## In2Te5 (No. 63), for T = 300 K
ML-r2SCAN+rVV10 results
lattice thermal diffusivity: 1.54 mm²/s

## ZrSc12Cr3Ge2B3Ru2 (P3m1)
ML-DFT (r2SCAN) results
opaque-surface solar absorptance α_sol: 46.9 %